Provenance: each value below was estimated by a machine-learned model emulating the named method, and none was calculated or measured. Some random noise has been added.

For C at a site normally held by Ge and the Li interstitial on neighbouring sites in GeO2 (P3121), ML-predicted HSE06 gives the pairing energy (isolated neutral defects minus neutral pair, positive if bound) as about 1.6 eV.
The predicted binding energy (energy released when two neutral defects form a neutral pair) for one Cl atom in an interstitial position next to the Sb-on-O substitution in La2O3, using ML-predicted HSE06, is 0.5 eV.
Property: association energy (energy released on pairing, with all species neutral); system: one As atom in place of a host O atom and the Li interstitial on neighbouring sites in ZrO2 (P21/c); ML-predicted HSE06 value: 2.4 eV.
Method: ML-predicted HSE06; property: complex binding energy (sum of the two neutral formation energies minus that of the neutral pair); structure: the N vacancy with one As atom in place of a host N atom as its nearest neighbour in Si2N2O; value: about 1.4 eV.
The ML-predicted HSE06 value of the pairing energy (isolated neutral defects minus neutral pair, positive if bound) for one Be atom in place of a host Ge atom adjacent to the Cd-on-Ge substitution in rutile GeO2 is about 0.32 eV.
Modelling In at a site normally held by Y in the first coordination shell of an interstitial Fe atom in Y2O3 (Ia-3) with ML-predicted HSE06, one finds that the defect binding energy (pair and separate parts all uncharged, positive means bound) is 0.82 eV.
Next is O at a site normally held by As next to the Mn_i defect in GaAs (F-43m), where ML-predicted HSE06 puts the defect binding energy (pair and separate parts all uncharged, positive means bound) at 1.14 eV.
Within ML-predicted HSE06, the defect-pair binding energy for the 1NN complex of the Se-on-O substitution with a single Ag interstitial in LaAlO3 (remark: all defects neutral) comes to about 0.5 eV.
The predicted defect-pair binding energy (all species neutral, positive for attraction) for a single N interstitial immediately neighbouring Mo at a site normally held by Hf in HfSiO4, using ML-predicted HSE06, is 2.6 eV.
Our ML-predicted HSE06 estimate of the binding energy (drop in energy from two distant neutral defects to one neutral pair) for α-quartz SiO2 with Sb at a site normally held by O sitting right next to substitutional Se on the O site is 0.0 eV.
The ML-predicted HSE06 neutral binding energy (referenced to the two isolated neutral defects, positive if pairing is favoured) for a complex of the Bi_As substitutional defect and Ru occupying one Ga site at nearest-neighbour separation in zinc-blende GaAs is about 0.3 eV.
[ML-predicted HSE06] The pair stabilization energy (energy saved by combining two neutral defects into a neutral complex) for zinc-blende BAs containing a single Br atom replacing As and a vacancy left by a missing As atom as nearest neighbours is 1.2 eV.
The entry for the nearest-neighbour pair of Ca at a site normally held by N and Ga at a site normally held by N in Si2N2O records the ML-predicted HSE06 neutral-pair binding energy (positive when the pair is more stable than its separate neutral parts) as 2.10 eV.
Question: For the first-neighbour pair formed by As occupying one O site and a single Cu interstitial in BeO, what is the pair binding strength (energy by which the neutral pair lies below its separate neutral constituents) in ML-predicted HSE06? Answer: 5.45 eV.
ML-predicted HSE06 | a pair of adjacent defects in fluorite CaF2 comprising the Pt interstitial and the Al interstitial | defect-pair binding energy (all species neutral, positive for attraction) | 1.5 eV
